BaWO4-II, N(O) defect by ML-r2SCAN with HSE06 band edges (remark: further charges may be stable) => (0/+) charge transition level above the VBM 2.06 eV
In0.625Ga0.375As/AlAs0.3125Sb0.6875 heterojunction, strained to InAs (110) by ML-HSE06+SOC (remark: this method failed a lab check) => conduction band offset (AlAs0.3125Sb0.6875 relative to In0.625Ga0.375As) 1.36 eV